Task: estimate the ML-r2SCAN meta-GGA result for Ba15Mn5Pd8Au4 (space group P3m1) (remark: without LO-TO splitting).
Answer: highest Γ-point phonon frequency 185 cm⁻¹

Task: estimate the ML-r2SCAN meta-GGA result for Lu$_{4}$Co$_{2}$GaGe$_{4}$ (space group C2/m).
Answer: bulk modulus B$_{0}$ 103 GPa

Q: What does ML-r²SCAN+rVV10 give for amorphous In42Ga31Sn21Si6 oxide (remark: a learned potential made the glass)?
A: The E is 112 GPa.

Q: What does ML-DFT (PBEsol) give for SbP (space group P4$_{2}$/mnm)?
A: The shear elastic modulus is 22 GPa.

Task: estimate the ML-r²SCAN+rVV10 result for Ta$_{3}$Se$_{2}$S$_{4}$ (space group C2/m).
Answer: formation energy per atom -1.1 eV/atom

Q: What does ML-HSE06 hybrid DFT give for K2CdGeTe4 (space group I-42m)?
A: The static dielectric constant κ is 10.

Task: estimate the ML-HSE06 hybrid DFT result for BeZr$_{4}$N$_{6}$ (space group C2/m).
Answer: high-frequency dielectric constant 7.9

Q: What does ML-HSE06 + SOC give for the junction between germanium and Si$_{1-x}$Ge$_{x}$ (x = 0.46875), (110) orientation, at the in-plane lattice constant of Ge$_{0.9}$Sn$_{0.1}$ (remark: this method failed a lab check)?
A: The valence band lineup (first layer measured from the second layer) is 0.3 eV.

Task: estimate the ML-r2SCAN meta-GGA result for alpha-Li$_{2}$O (temperature: 300).
Answer: isotropic average of the lattice thermal conductivity tensor at 300 K without isotopic disorder (phonon Boltzmann equation, r2SCAN meta-GGA) 24 W/m-K

Task: estimate the ML-r²SCAN with HSE06 band edges result for the gallium nitride (0001)/lanthanum monotelluride interface (remark: this method failed a lab check).
Answer: electron Schottky barrier 0.1 eV

Task: estimate the ML-r2SCAN meta-GGA result for OsSi (space group P2$_{1}$3).
Answer: electronic dielectric permittivity ε$_{el}$ (r2SCAN meta-GGA) 21

Q: What does ML-r2SCAN meta-GGA give for a largely disordered AuZr/amorphous hafnium oxide gate stack (remark: a learned potential made the glass; this method failed a lab check)?
A: The effective work function (EWF) is 3.6 eV.

Q: What does ML-r²SCAN with hybrid band edges give for amorphous Hf0.8Al0.2O1.9 on GaSb (remark: a learned potential made the glass; this method failed a lab check)?
A: The conduction band offset (insulator relative to the semiconductor) is 2.4 eV.

Q: What does ML-HSE06 hybrid DFT give for LaMoN$_{3}$ (space group Pca2$_{1}$)?
A: The predicted band-gap energy is 2.0 eV.

Q: What does ML-r2SCAN meta-GGA give for Pd$_{4}$Cu$_{2}$B (space group C2/m) (remark: without LO-TO splitting)?
A: The highest Γ-point phonon frequency is 533 cm⁻¹.

Q: What does ML-HSE06 hybrid DFT give for Pb$_{5}$Cr$_{3}$O$_{12}$ (space group P6$_{3}$/m)?
A: The predicted band-gap energy is 1.9 eV.

Q: What does ML-r²SCAN with HSE06's shift give for amorphous (La$_{2}$O$_{3}$)$_{0.55}$(BaO)$_{0.45}$ (remark: a learned potential made the glass; this method failed a lab check)?
A: The predicted Tauc bandgap E$_{g}$ is 4.5 eV.

Q: What does ML-r²SCAN+rVV10 give for bilayer MnI$_{2}$ (remark: this method failed a lab check)?
A: The reversible work of separation per unit interface area is 0.20 J m⁻².

Task: estimate the ML-r²SCAN+rVV10 with HSE06 band edges result for tetragonal bismuth oxychloride (001) deposited on α-Zn$_{2}$SiO$_{4}$ (21$\bar{3}$1), fit 3.
Answer: valence band lineup (film measured from the substrate) -0.7 eV

Task: estimate the ML-r2SCAN meta-GGA result for C3In3Mo2S4 (space group P4/nmm).
Answer: predicted band-gap energy 0.0 eV

Q: What does ML-r²SCAN+rVV10 give for amorphous Ga$_{4}$As$_{19}$Se$_{77}$ (remark: a learned potential made the glass)?
A: The energy of formation is 0.0 eV/atom.

Q: What does ML-r2SCAN meta-GGA give for amorphous Si40Co34Y26 oxynitride with 18% N (remark: a learned potential made the glass)?
A: The static dielectric constant is 12.

Q: What does ML-r²SCAN+rVV10 give for LaGaBi$_{2}$(100) surface (space group P4/mmm)?
A: The surface energy γ is 0.7 J m⁻².

Q: What does ML-r²SCAN+rVV10 give for HfNbInGeBi$_{2}$(001) surface (space group P$\bar{4}$m2)?
A: The surface energy γ is 0.8 J m⁻².

Task: estimate the ML-r2SCAN meta-GGA result for amorphous Hf$_{0.92}$Al$_{0.08}$O$_{0.206}$N$_{1.169}$ (remark: a learned potential made the glass).
Answer: static dielectric constant 25

Q: What does ML-HSE06 hybrid DFT give for Mg3MoN4 (space group Pbca)?
A: The predicted band-gap energy is 3.9 eV.

Task: estimate the ML-r2SCAN meta-GGA result for Y$_{4}$HfP$_{5}$(112) surface (space group I4/m).
Answer: work function φ 3.5 eV

Task: estimate the ML-r²SCAN+U result for Rb$_{2}$NbCl$_{6}$(131) surface (space group Cmcm) (from the bulk band edges).
Answer: E$_{vac}$ − E$_{VBM}$ 5.3 eV

Task: estimate the ML-r2SCAN meta-GGA result for a single Nb ↔ Pt site swap in Nb$_{7}$Pt (space group Fm$\bar{3}$m) (charge: 0).
Answer: energy required to interchange two atoms on nearby lattice sites 0.4 eV

Q: What does ML-r²SCAN+rVV10 give for Al$_{3}$In$_{3}$B$_{2}$SbAs$_{7}$(10$\bar{1}$) surface (space group P2/c)?
A: The E$_{vac}$ − E$_{VBM}$ is 5.0 eV.

Q: What does ML-r²SCAN+rVV10 give for V$_{14}$Mo$_{14}$PoO$_{76}$ (space group R3)?
A: The conduction-band effective mass is 4 m_0.

Q: What does ML-r²SCAN on a learned potential's paths give for O diffusion via vacancies in Ba$_{4}$SnO$_{6}$ (space group R$\bar{3}$c) (ion charge: -2, path: the easiest)?
A: The E$_{mig}$ is 0.6 eV.